Machine-learning estimates, not calculations

| Formula | Symmetry | Case | Method | Result |
|---|---|---|---|---|
| hexagonal La2O3 | - | complex of C in place of one O atom and a C atom occupying an O site | estimated HSE06 | charge-conserving binding energy for C_O(+2) + C_O(+2) → C_O–C_O(+4) 3.34 eV |
| MgO | Fm-3m | Sc at a site normally held by Mg and Mn substituting for Mg side by side | ML-HSE06 | neutral complex dissociation energy 1.18 eV |
| β-Ga2O3 | - | nearest-neighbor pair of yttrium in place of one gallium atom and scandium substituting for gallium | ML-HSE06 | pair binding energy at total charge 0 0.05 eV |
| h-BN | P63/mmc | Al_B-Sn_B pair | ML-estimated HSE06 | E_B (neutral) 0.36 eV |
| zinc-blende ZnSe | F-43m | vacancy on the Se site beside Zr substituting for Zn | ML-predicted HSE06 | fixed-charge binding energy for Zr_Zn(0) + v_Se(0) → Zr_Zn–v_Se(0) 1.47 eV |
| zinc-blende GaAs | F-43m | substitutional Ti on the Ga sublattice next to a vacancy on the Ga site | ML-predicted HSE06 | complex binding energy, Ti_Ga(+1) + v_Ga(-1) → Ti_Ga–v_Ga(0) 0.54 eV |
| HfZrO4 | Pc | Lu_Zr-N_i pair, an ordered alloy | ML-predicted HSE06 | pair binding energy (Lu_Zr(0) + N_i(+3) → Lu_Zr–N_i(+3)) 0.85 eV |
| germanium | - | first-neighbour pair formed by one Bi atom in place of a host Ge atom and an interstitial Na atom | estimated HSE06 | binding energy, neutral complex from neutral partners 0.08 eV |
| m-ZrO2 | - | Hf on Zr's site next to interstitial Be | estimated HSE06 | binding energy when E_F lies at mid-gap 0.04 eV |
| zinc-blende GaP | - | Al_Ga substitution paired with Se in place of one P atom | ML-predicted HSE06 | binding energy with pair and constituents neutral 0.02 eV |
| tetragonal SrTiO3 | - | nearest-neighbour pair of the Fe-on-Sr substitution and the Ga_Ti substitutional defect | surrogate HSE06 | binding energy (positive if they attract) (between neutral defects) 1.27 eV |
| diamond cubic Si | Fd-3m | Au in place of one Si atom paired with an extra, interstitial K atom | ML-estimated HSE06 | binding energy associated with Au_Si(-1) + K_i(+1) → Au_Si–K_i(0) 0.71 eV |
| zinc-blende CdTe | - | N on Te's site next to Zn on Cd's site | ML-estimated HSE06 | binding energy, neutral complex from neutral partners -0.1 eV |
| wurtzite AlN | - | nearest-neighbour configuration of In occupying one Al site and substitutional Cl on the N site | ML-estimated HSE06 | binding energy associated with Cl_N(0) + In_Al(0) → Cl_N–In_Al(0) 0.6 eV |
| wurtzite ZnO | P63mc | Se at an O site beside S in place of one O atom | estimated HSE06 | charge-neutral pair binding energy -0.03 eV |
| zinc-blende InP | F-43m | one I atom in place of a host P atom paired with the Sr-on-In substitution at nearest-neighbour distance | estimated HSE06 | equilibrium binding energy at the conduction band's bottom 0.64 eV |
| anatase TiO2 | - | complex of silver in place of one titanium atom and magnesium in place of one titanium atom | ML-predicted HSE06 | binding energy (attraction positive) for Ag_Ti(-1) + Mg_Ti(-2) → Ag_Ti–Mg_Ti(-3) 0.11 eV |
| C | Fd-3m | Ga on C's site next to Mg on C's site | estimated HSE06 | binding energy (positive if they attract) (Ga_C(+1) + Mg_C(+1) → Ga_C–Mg_C(+2)) 4.7 eV |
| α-Al2O3 | R-3c | Cu on Al's site next to Se on O's site | ML-HSE06 | binding energy of the pair in charge state +4 2.3 eV |
| β-Si3N4 | - | 1NN complex of one Sb atom in place of a host Si atom with the C-on-Si substitution | ML-predicted HSE06 | neutral binding energy 1.4 eV |
| crystalline InGaZnO4, with Ga and Zn ordered in rows | - | one Na atom in place of a host Ga atom in the first coordination shell of one Li atom in place of a host Zn atom | estimated HSE06 | association energy for Li_Zn(-1) + Na_Ga(-2) → Li_Zn–Na_Ga(-3) -0.79 eV |
| rutile GeO2 | - | C on O's site next to N on O's site | ML-HSE06 | binding energy for E_F pinned at the conduction band's bottom -0.5 eV |
| HfO2 | Pca21 | I on the O sublattice in the first coordination shell of Ta on the Hf sublattice | estimated HSE06 | pair binding energy (I_O(-1) + Ta_Hf(-5) → I_O–Ta_Hf(-6)) 0.89 eV |
| low quartz (SiO2) | - | Se replacing an O atom next to a Zr atom occupying a Si site | ML-predicted HSE06 | binding energy of the complex formed via Se_O(0) + Zr_Si(0) → Se_O–Zr_Si(0) 0.14 eV |
| zinc-blende BAs | - | substitutional In on the B site adjacent to Nb substituting for B | ML-predicted HSE06 | complex binding energy, In_B(0) + Nb_B(+2) → In_B–Nb_B(+2) 0.02 eV |
| cubic ZnTe | - | V_Te-Na_i pair | ML-predicted HSE06 | energy gain upon v_Te(0) + Na_i(+1) → v_Te–Na_i(+1) 0.47 eV |
| Si2N2O | Cmc21 | F on O's site next to Ta on Si's site | ML-predicted HSE06 | binding energy (positive if they attract) (F_O(-1) + Ta_Si(0) → F_O–Ta_Si(-1)) 1.3 eV |
| 2H-MoS2 | P63/mmc | Se occupying one S site as a nearest neighbour of La at a site normally held by Mo | estimated HSE06 | binding energy at E_F = mid-gap -0.1 eV |
| bixbyite Y2O3 | - | Al substituting for Y paired with Ga substituting for Y | estimated HSE06 | binding energy (positive if they attract) (Al_Y(+1) + Ga_Y(0) → Al_Y–Ga_Y(+1)) 0.62 eV |
| CuAu-I ordered InGaAs2 | P-4m2 | Cl_As-N_As pair, an ordered alloy | surrogate HSE06 | binding energy when E_F lies at the conduction band's bottom 0.32 eV |
| cassiterite (SnO2) | - | Cu replacing a Sn atom next to Sb at a Sn site | ML-predicted HSE06 | fixed-charge binding energy (q = 0) 0.64 eV |
| wurtzite GaN | - | V_Ga-C_i complex | estimated HSE06 | complex binding energy, v_Ga(0) + C_i(+2) → v_Ga–C_i(+2) 4.35 eV |